Values estimated by a neural network for real and hypothetical materials (not first-principles results)

When orthorhombic LaYAl2O6 [No. 31] is calculated with ML-r2SCAN, the predicted band gap is 5.28 eV.

We ran ML-r2SCAN on a neutral vacancy on the Mg sublattice in orthorhombic MgZn2N2 [No. 64] (μ_Mg at the Mg-rich limit) and found that its formation energy is 3.82 eV.

We ran ML-r2SCAN on rhombohedral Sr4RuO6 [No. 167] and found that its electron effective mass is 6.8 electron masses.

We ran ML-HSE06 on the orthorhombic Ba3Zn2O5 (130) surface [No. 63] (from the bulk band edges) and found that its ionization energy is 3.99 eV.

When monoclinic K2LaAcO4 [No. 10] is calculated with ML-r2SCAN, the formation energy is -2.84 eV per atom.

We ran ML-r²SCAN+U on monoclinic BiCrGeO5 [No. 15] and found that its predicted band gap is 2.16 eV.

When cubic TiGeO4 [No. 216] is calculated with ML-HSE06, the electronic permittivity is 2.41.

When the AlGaSb (50% Al)–InAlSb (81.25% In) heterointerface grown on InP0.1875Sb0.8125(001) is calculated with ML-HSE06 + SOC (remark: this method failed a lab check), the hole barrier from the first layer into the second is 0.01 eV.